Surrogate-model predictions

Pbcn V2C(010) on P63/mmc NiAs(10-10) by ML-estimated r2SCAN+rVV10 => ideal work of separation 2.8 J/m2